Output of a DFT surrogate for known or invented materials.

Task: estimate the ML-r2SCAN result for Ta76Nb14B10 amorphous alloy (remark: a learned potential made the glass; the modulus is about 15% above a fully relaxed glass's).
Answer: Young modulus 149 GPa

Q: What does ML-r2SCAN+rVV10 give for monoclinic Ba5N2S2 (P2/m, #10) (at 300 K)?
A: The monoisotopic lattice thermal conductivity is 0.99 W/(m·K).